Estimates, from a fitted model

Keep in mind that the ML-estimated C13 of Sr(HO)2 is 10 GPa.